Provenance: each value below was estimated by a machine-learned model emulating the named method, and none was calculated or measured. Some random noise has been added.

Property: separation energy per unit area (after relaxation, impurity kept on the side that minimizes the energy); system: the Pd (001)/β-silicon nitride-structured Si₃N₄ (0001) interface with an amount of sulfur equivalent to 0.90 ML (remark: not checked against measurements); ML-estimated DFT-r2SCAN value: 0.65 J/m^2.
For the defect in diamond-cubic Ge (Fd-3m) made by adding an extra boron atom between lattice sites to the Al2V complex (remark: all defects neutral), the binding energy of the added interstitial at the ML-estimated DFT-HSE06 level of theory is about 5.39 eV.
As for sulfur on a host lattice site located at the SiGe (100)/a-Al₀.₉Mg₀.₁O₁.₄₅ boundary (remark: an idealized interface; a learned potential made the glass), the segregation energy per dopant atom with ML-estimated DFT-r2SCAN comes out at -1.7 eV.
For the binding energy Eb for neutral pair from neutral constituents (positive = bound) for a vacancy–Co defect pair (Vac_O–Co_i) in fluorite CeO2, the ML-estimated DFT-HSE06 value is 1.07 eV.
The ML-estimated DFT-r2SCAN data give the work of separation after relaxation for an interface holding oxygen at a coverage of 1 ML between Na (110) and SrF₂ (111) (remark: not checked against measurements) as 0.70 J/m^2.
The value we adopt for the ML-estimated DFT-r2SCAN segregation energy (negative when the best interface site is more stable than a site inside the semiconductor) of a single hydrogen interstitial at the interface of Si (100) with an overlayer of Pd₂B (remark: an idealized interface) is -0.8 eV.
System: a substitutional Si impurity paired with Ni at an interstitial site in Ge; functional: ML-estimated DFT-HSE06; complex binding energy (positive = bound) for neutral defects: 0.1 eV.
